{"compound": "Au3Ga2Zn4Sc24", "space_group": "No. 12", "method": "ML-GGA-PBEsol", "bulk resistivity at room temperature [uOhm cm]": 192}
{"compound": "Au3Ru3Ag2Ta4", "space_group": "No. 36", "method": "ML-GGA-PBEsol", "bulk resistivity at room temperature [uOhm cm]": 44}
{"compound": "OsMgIr2O6", "space_group": "No. 81", "method": "ML-GGA-PBEsol", "bulk resistivity at room temperature [uOhm cm]": 38}
{"compound": "TaGaRhAu8", "space_group": "Pmmm", "method": "ML-r²SCAN", "bulk resistivity at room temperature [uOhm cm]": 31}
{"compound": "La2HoSiC2", "space_group": "Pnnm", "method": "ML-r²SCAN", "bulk resistivity at room temperature [uOhm cm]": 101}
{"compound": "Mo2MnIn", "space_group": "No. 225", "method": "ML-r²SCAN", "bulk resistivity at room temperature [uOhm cm]": 45}
{"compound": "SnZn2Sc6ZrB5", "space_group": "No. 143", "method": "ML-r²SCAN", "bulk resistivity at room temperature [uOhm cm]": 51}
{"compound": "Ti7ZrN8", "space_group": "No. 225", "method": "ML-r²SCAN", "bulk resistivity at room temperature [uOhm cm]": 21}
{"compound": "Co6FeGe", "space_group": "No. 187", "method": "ML-r²SCAN", "bulk resistivity at room temperature [uOhm cm]": 24}
{"compound": "Sr4Ga3Ge", "space_group": "Pmm2", "method": "ML-r²SCAN", "bulk resistivity at room temperature [uOhm cm]": 84}
{"compound": "Al8N7", "space_group": "No. 225", "method": "ML-r²SCAN", "bulk resistivity at room temperature [uOhm cm]": 26}
{"compound": "YHf4N5", "space_group": "I4/m", "method": "ML-r²SCAN", "bulk resistivity at room temperature [uOhm cm]": 16}
{"compound": "Co2BaSi", "space_group": "No. 59", "method": "ML-r²SCAN", "bulk resistivity at room temperature [uOhm cm]": 32}
{"compound": "Au2Cr2C", "space_group": "No. 216", "method": "ML-r²SCAN", "bulk resistivity at room temperature [uOhm cm]": 41}
{"compound": "Ni2Re3CoTh2", "space_group": "No. 14", "method": "ML-r²SCAN", "bulk resistivity at room temperature [uOhm cm]": 88}
{"compound": "Ti3GaN4", "space_group": "No. 221", "method": "ML-r²SCAN", "bulk resistivity at room temperature [uOhm cm]": 32}
{"compound": "TbGa2", "space_group": "P6/mmm", "method": "ML-GGA-PBEsol", "bulk resistivity at room temperature [uOhm cm]": 27}
{"compound": "AuZr", "space_group": "No. 63", "method": "ML-GGA-PBEsol", "bulk resistivity at room temperature [uOhm cm]": 42}
{"compound": "GaAl3Co4", "space_group": "No. 149", "method": "ML-GGA-PBEsol", "bulk resistivity at room temperature [uOhm cm]": 7}
{"compound": "LaIr", "space_group": "Cmcm", "method": "ML-r²SCAN", "bulk resistivity at room temperature [uOhm cm]": 33}
{"compound": "Ga2Ta4C", "space_group": "No. 164", "method": "ML-r²SCAN", "bulk resistivity at room temperature [uOhm cm]": 31}
{"compound": "NiTa2", "space_group": "No. 140", "method": "ML-r²SCAN", "bulk resistivity at room temperature [uOhm cm]": 43}
{"compound": "Sr5Sc5Al3Ga2", "space_group": "Amm2", "method": "ML-r²SCAN", "bulk resistivity at room temperature [uOhm cm]": 149}
{"compound": "Y2LaCaS4", "space_group": "No. 10", "method": "ML-r²SCAN", "bulk resistivity at room temperature [uOhm cm]": 25}